Machine-learning estimates, not calculations

| compound | system | method | E_bind for (Cu_In-Na_In)• formed from Cu_In• + Na_In× (positive if bound) [eV] |
|---|---|---|---|
| c-In2O3 | defect pair of copper at the indium position and sodium at the indium position | surrogate HSE | 1.08 |